Sm2Ti2O5Se2 [I4/mmm] by ML-HSE06 (remark: 4f levels left out) → predicted least direct gap 1.45 eV
Sr2Ni(SO3)2Cl2 [P21/c] by ML-HSE06 → predicted least direct gap 4.77 eV
ZnGa2GeAs4 [I-4] by ML-HSE06 → predicted least direct gap 1.16 eV
GdBiO2Te [Pnnm] by ML-HSE06 → predicted least direct gap 1.96 eV
AlSeCl7 [Pc] by ML-r2SCAN+rVV10 → predicted least direct gap 3.27 eV
Rb2LiGaAs2 [Cmce] by ML-HSE06+D3 → predicted least direct gap 1.69 eV
C14H20N2O2S [P21] by ML-r2SCAN+rVV10 → predicted least direct gap 4.02 eV
Mg3Be5Te3Se5 [C2] by ML-r2SCAN → predicted least direct gap 2.99 eV
LiNpVO6 [P-1] by ML-r2SCAN+U → predicted least direct gap 2.23 eV
Ni2TiO4 (nickel orthotitanate) [Pnma] by ML-HSE06 → predicted least direct gap 4.45 eV
ZnVCl4 [C2/m] by ML-HSE06 → predicted least direct gap 3.89 eV
ZrTeP4 [P21/m] by ML-HSE06 → predicted least direct gap 0.71 eV
Ba3Mg3Ag6Bi2F24 [P21/c] by ML-HSE06 → predicted least direct gap 4.65 eV
BeMg2P2 [Fddd] by ML-r2SCAN+rVV10 → predicted least direct gap 1.47 eV
Sr2YGaO5 [P1] by ML-r2SCAN+U → predicted least direct gap 3.96 eV
Nd3WO6(BO3) [P63] by ML-r2SCAN (remark: 4f levels left out) → predicted least direct gap 3.89 eV
Pm2InBO6 [Pnma] by ML-HSE06 (remark: 4f levels left out) → predicted least direct gap 5.13 eV
SrGe3Te4 [R3m] by ML-HSEsol → predicted least direct gap 1.00 eV
Co2TaN3 [Cmc21] by ML-r2SCAN → predicted least direct gap 0.79 eV
Ba4Yb3O7(BO3) [Amm2] by ML-r2SCAN+U → predicted least direct gap 1.62 eV
Hg2Ga4SnSiP8 [P2] by ML-HSE06 → predicted least direct gap 1.77 eV
Na6Ho2Hf2Ag3BiF26 [P21] by ML-HSE06 (remark: 4f levels left out) → predicted least direct gap 5.18 eV
PbZn2O3 [Pmn21] by ML-r2SCAN → predicted least direct gap 2.41 eV
Na2Pd(OH)6 [P-3] by ML-HSE06 → predicted least direct gap 4.00 eV
BaGd2CaO5 [Pnma] by ML-r2SCAN → predicted least direct gap 3.52 eV
Mg2BiMnO6 [C2/m] by ML-r2SCAN+U → predicted least direct gap 0.93 eV
Se2S6 [P21/c] by ML-HSE06 → predicted least direct gap 2.63 eV
SrBe(PO4)F [Cc] by ML-HSE06 → predicted least direct gap 8.23 eV
ZnAlSiO4(OH) [P21/c] by ML-r2SCAN → predicted least direct gap 4.78 eV
LaCoVO6 [C2] by ML-r2SCAN+U → predicted least direct gap 1.69 eV
MgGa2Se4 (magnesium gallium selenide) [P-42m] by ML-r2SCAN+rVV10 → predicted least direct gap 1.74 eV
CuZn2GaSe4 [I-4] by ML-r2SCAN → predicted least direct gap 0.94 eV